Surrogate-model predictions (not calculations)

ML-r2SCAN shifted to the HSE06 gap run on Br5H5K10S3Se2 (Cmc21) finished: ideal solar cell efficiency for a 0.5 μm thick absorber with direct absorption only = 0 %
ML-r2SCAN shifted to the HSE06 gap run on BaSc4Si5O17 (P21/m) finished: ideal solar cell efficiency for a 0.5 μm thick absorber with direct absorption only = 0 %
ML-r2SCAN shifted to the HSE06 gap run on As3Na3O16Sr6 (R3) finished: ideal solar cell efficiency for a 0.5 μm thick absorber with direct absorption only = 0 %
ML-r2SCAN shifted to the HSE06 gap with spin–orbit coupling run on BaN4Na2Th2 (P-1) finished: ideal solar cell efficiency for a 0.5 μm thick absorber with direct absorption only = 18 %
ML-r2SCAN+U+rVV10 shifted to the HSE06 gap run on Cl6Cs2KPu (P21/c) finished: ideal solar cell efficiency for a 0.5 μm thick absorber with direct absorption only = 0 %
ML-r2SCAN shifted to the HSE06 gap run on K2Nb2O11Ta2 (C2/c) finished: ideal solar cell efficiency for a 0.5 μm thick absorber with direct absorption only = 0 %
ML-r2SCAN+rVV10 shifted to the HSE06 gap run on Cs3Se8UY3 (R-3m) finished: ideal solar cell efficiency for a 0.5 μm thick absorber with direct absorption only = 7 %
ML-r2SCAN+rVV10 shifted to the HSE06 gap run on Zn2H13C15N4Cl (R3) finished: ideal solar cell efficiency for a 0.5 μm thick absorber with direct absorption only = 0 %
ML-r2SCAN shifted to the HSE06 gap run on InNbO6Sr2 (R3) finished: ideal solar cell efficiency for a 0.5 μm thick absorber with direct absorption only = 0 %
ML-r2SCAN+rVV10 shifted to the HSE06 gap run on C12H12NaO12Sm (C2221) finished: ideal solar cell efficiency for a 0.5 μm thick absorber with direct absorption only = 0 %
ML-r2SCAN shifted to the HSE06 gap run on Ge2NbO8Y (I-4m2) finished: ideal solar cell efficiency for a 0.5 μm thick absorber with direct absorption only = 0 %
ML-r2SCAN+rVV10 shifted to the HSE06 gap run on C12H9Cl4N2O2 (P-1) finished: ideal solar cell efficiency for a 0.5 μm thick absorber with direct absorption only = 17 %
ML-r2SCAN+rVV10 shifted to the HSE06 gap run on C15H8Br4N2O (P-1) finished: ideal solar cell efficiency for a 0.5 μm thick absorber with direct absorption only = 1 %
ML-r2SCAN shifted to the HSE06 gap run on CsF6PuRb (P-31c) finished: ideal solar cell efficiency for a 0.5 μm thick absorber with direct absorption only = 0 %
ML-r2SCAN+rVV10 shifted to the HSE06 gap run on Tb7GaI12 (R-3) finished: ideal solar cell efficiency for a 0.5 μm thick absorber with direct absorption only = 13 %
ML-r2SCAN+rVV10 shifted to the HSE06 gap run on ClH6O2Pu (P-1) finished: ideal solar cell efficiency for a 0.5 μm thick absorber with direct absorption only = 1 %
ML-r2SCAN+rVV10 shifted to the HSE06 gap run on CuF2O2Rb3 (Cmcm) finished: ideal solar cell efficiency for a 0.5 μm thick absorber with direct absorption only = 1 %
ML-r2SCAN shifted to the HSE06 gap run on B4RaS12Sr (P21) finished: ideal solar cell efficiency for a 0.5 μm thick absorber with direct absorption only = 1 %
ML-r2SCAN shifted to the HSE06 gap run on Cl4Hf (I41/amd) finished: ideal solar cell efficiency for a 0.5 μm thick absorber with direct absorption only = 0 %
ML-r2SCAN+rVV10 shifted to the HSE06 gap run on Cs3GdI4Br2 (C2) finished: ideal solar cell efficiency for a 0.5 μm thick absorber with direct absorption only = 0 %
ML-r2SCAN shifted to the HSE06 gap run on Ag2Ba2O2S2Zn (Cmce) finished: ideal solar cell efficiency for a 0.5 μm thick absorber with direct absorption only = 14 %
ML-r2SCAN shifted to the HSE06 gap run on HfO6SrTe (P-31c) finished: ideal solar cell efficiency for a 0.5 μm thick absorber with direct absorption only = 0 %
ML-r2SCAN shifted to the HSE06 gap run on IrO5Sr2 (Pna21) finished: ideal solar cell efficiency for a 0.5 μm thick absorber with direct absorption only = 19 %
ML-r2SCAN shifted to the HSE06 gap run on B4CuLi2O10Pb2 (C2/c) finished: ideal solar cell efficiency for a 0.5 μm thick absorber with direct absorption only = 0 %